* Ni2ScZn in #139: ML-r2SCAN interband ε2 (1 eV) 28
* Pd10Ru2Sm9Y3 in #1: ML-r2SCAN interband ε2 (1 eV) 35
* Fe2H in #164: ML-r2SCAN interband ε2 (1 eV) 24
* Ag2BaPd4Sr in #15: ML-r2SCAN interband ε2 (1 eV) 22